Task: estimate the ML-r2SCAN+rVV10, quasi-harmonic to first order result for orthorhombic magnesium germanium nitride (MgGeN2) (No. 33).
Answer: αV/3 at 300 K (r2SCAN) 4.1 ppm/K

Q: What does ML-r2SCAN give for orthorhombic YPt (No. 62)?
A: The mean linear CTE at 300 K is 10.3 ppm/K.

Task: estimate the ML-r2SCAN, quasi-harmonic to first order result for monoclinic La2HgO4 (No. 12).
Answer: αV/3 at 300 K (r2SCAN) 9.2 ppm/K

Q: What does ML-r2SCAN, quasi-harmonic to first order give for Zr2TiCo12As6 (P1)?
A: The αV/3 at 300 K (r2SCAN) is 10.8 ppm/K.

Q: What does ML-r2SCAN give for monoclinic Zr2Ti2CuRhC2 (No. 7)?
A: The mean linear CTE at 300 K is 7.6 ppm/K.

Task: estimate the ML-r2SCAN, quasi-harmonic to first order result for orthorhombic CaGa2 (No. 74).
Answer: αV/3 at 300 K (r2SCAN) 17.1 ppm/K

Q: What does ML-r2SCAN give for rhombohedral Na3CaNb7In3O18 (No. 160)?
A: The mean linear CTE at 300 K is 8.1 ppm/K.

Q: What does ML-r2SCAN, quasi-harmonic to first order give for La8Ni6SbAu (R-3m)?
A: The αV/3 at 300 K (r2SCAN) is 12.8 ppm/K.

Q: What does ML-r2SCAN give for orthorhombic lanthanum indium oxide (LaInO3) (No. 33)?
A: The mean linear CTE at 300 K is 8.3 ppm/K.

Task: estimate the ML-r2SCAN, quasi-harmonic to first order result for tetragonal GdYH2O2 (No. 115).
Answer: αV/3 at 300 K (r2SCAN) 8.4 ppm/K

Q: What does ML-r2SCAN, quasi-harmonic to first order give for orthorhombic CaSc9Cd2O18 (No. 61)?
A: The αV/3 at 300 K (r2SCAN) is 8.5 ppm/K.

Q: What does ML-r2SCAN give for orthorhombic GaYO3 (No. 73)?
A: The mean linear CTE at 300 K is 7.0 ppm/K.

Q: What does ML-r2SCAN, quasi-harmonic to first order give for tetragonal Sc5Ru3 (No. 123)?
A: The αV/3 at 300 K (r2SCAN) is 8.9 ppm/K.

Q: What does ML-r2SCAN, quasi-harmonic to first order give for rhombohedral Mg4GeSi (No. 166)?
A: The αV/3 at 300 K (r2SCAN) is 14.5 ppm/K.

Q: What does ML-r2SCAN, quasi-harmonic to first order give for Th3As4 (R-3m)?
A: The αV/3 at 300 K (r2SCAN) is 9.7 ppm/K.

Q: What does ML-r2SCAN+U give for monoclinic Ba3In6Sn6O20 (No. 7)?
A: The mean linear CTE at 300 K is 8.7 ppm/K.

Q: What does ML-r2SCAN give for FeNi6PdAu3 (P4/mmm)?
A: The mean linear CTE at 300 K is 13.4 ppm/K.

Task: estimate the ML-r2SCAN, quasi-harmonic to first order result for rhombohedral Pd4Zn3Ca (No. 146).
Answer: αV/3 at 300 K (r2SCAN) 16.2 ppm/K

Q: What does ML-r2SCAN+rVV10, quasi-harmonic to first order give for orthorhombic KLi2TlTiO4 (No. 46)?
A: The αV/3 at 300 K (r2SCAN) is 16.8 ppm/K.

Q: What does ML-r2SCAN, quasi-harmonic to first order give for hexagonal SrIr6Cu4 (No. 187)?
A: The αV/3 at 300 K (r2SCAN) is 8.6 ppm/K.

Q: What does ML-r2SCAN, quasi-harmonic to first order give for monoclinic Ni2Si3O8 (No. 12)?
A: The αV/3 at 300 K (r2SCAN) is 6.2 ppm/K.

Q: What does ML-r2SCAN give for rhombohedral Ni2Zn3 (No. 166)?
A: The mean linear CTE at 300 K is 14.9 ppm/K.

Q: What does ML-r2SCAN, quasi-harmonic to first order give for orthorhombic Sr4Cu2Sn6Ir (No. 65)?
A: The αV/3 at 300 K (r2SCAN) is 15.3 ppm/K.

Task: estimate the ML-r2SCAN, quasi-harmonic to first order result for orthorhombic Cu2Tl (No. 62).
Answer: αV/3 at 300 K (r2SCAN) 24.9 ppm/K

Q: What does ML-r2SCAN, quasi-harmonic to first order give for Mn3Cr12Ga2NiSe4 (Pmmm)?
A: The αV/3 at 300 K (r2SCAN) is 16.7 ppm/K.

Task: estimate the ML-r2SCAN, quasi-harmonic to first order result for tetragonal HfNiN (No. 109).
Answer: αV/3 at 300 K (r2SCAN) 6.7 ppm/K

Q: What does ML-r2SCAN+U give for monoclinic Be4Al5V3O16 (No. 6)?
A: The mean linear CTE at 300 K is 5.5 ppm/K.

Q: What does ML-r2SCAN, quasi-harmonic to first order give for cubic Li6MgI8 (No. 225)?
A: The αV/3 at 300 K (r2SCAN) is 37.4 ppm/K.

Q: What does ML-r2SCAN, quasi-harmonic to first order give for monoclinic ScNbGaB (No. 10)?
A: The αV/3 at 300 K (r2SCAN) is 8.4 ppm/K.

Task: estimate the ML-r2SCAN, quasi-harmonic to first order result for rhombohedral Sc4CoAu2 (No. 166).
Answer: αV/3 at 300 K (r2SCAN) 11.5 ppm/K

Task: estimate the ML-r2SCAN result for cubic Mn3Bi2O6 (No. 206).
Answer: mean linear CTE at 300 K 11.5 ppm/K

Q: What does ML-r2SCAN give for Sr4P2O (I4/mmm)?
A: The mean linear CTE at 300 K is 15.6 ppm/K.